ML-r²SCAN+rVV10 gives the interface between CuPd(110) and Ni₂Si(101) (remark: this method failed a lab check) an ideal work of separation of 3.66 J/m^2.

ML-r²SCAN+rVV10 gives the interface between Na(110) and Al₂SiO₅(101) (remark: this method failed a lab check) an ideal work of separation of 0.66 J/m^2.

ML-r²SCAN+rVV10 predicts that CuAu(101) on Nb-ended NbB2(0001) (aluminium diboride structure) (remark: this method failed a lab check) has an ideal work of separation of 4.06 J/m^2.

ML-r²SCAN+rVV10 predicts that the interface between Li(110) and BiOCl(001) (remark: this method failed a lab check) has an ideal work of separation of 0.79 J/m^2.

ML-r²SCAN+rVV10 gives the interface between TiN(001) and Zr-terminated CaZrO₃(010) (remark: this method failed a lab check) an ideal work of separation of 2.11 J/m^2.

ML-r²SCAN+rVV10 gives Sc(0001) on RuSi(110) (caesium chloride structure) (remark: this method failed a lab check) an ideal work of separation of 3.91 J/m^2.

ML-r²SCAN+rVV10 predicts that the interface between NiAl(110) and HfGeO₄(001) (remark: this method failed a lab check) has an ideal work of separation of 1.05 J/m^2.

ML-r²SCAN+rVV10 predicts that Zn(0001) on TiN(110) (rock salt structure) (remark: this method failed a lab check) has an ideal work of separation of 2.18 J/m^2.

ML-r²SCAN+rVV10 gives the interface between Re(0001) and ReB₂(10−10) (remark: this method failed a lab check) an ideal work of separation of 5.39 J/m^2.

ML-r²SCAN+rVV10 gives the interface between Al₃Sc(111) and WO₃(010) (remark: this method failed a lab check) an ideal work of separation of 1.74 J/m^2.

ML-r²SCAN+rVV10 predicts that Sn(100) on MgO(001) (rock salt structure) (remark: this method failed a lab check) has an ideal work of separation of 0.43 J/m^2.

ML-r²SCAN+rVV10 gives the interface between Ni(001) and WB(110) (remark: this method failed a lab check) an ideal work of separation of 4.48 J/m^2.

ML-r²SCAN+rVV10 gives the interface between Sb(0001) and Sr-terminated SrZrO₃(010) (remark: this method failed a lab check) an ideal work of separation of 0.35 J/m^2.

ML-r²SCAN+rVV10 gives the interface between Pt₃Sn(111) and SrMoO₄(112) (remark: this method failed a lab check) an ideal work of separation of 0.66 J/m^2.

ML-r²SCAN+rVV10 predicts that the interface between Os(0001) and HfSiO₄(101) (remark: this method failed a lab check) has an ideal work of separation of 1.25 J/m^2.

ML-r²SCAN+rVV10 predicts that Ni(001) on PtSi(011) (MnP structure) (remark: this method failed a lab check) has an ideal work of separation of 3.62 J/m^2.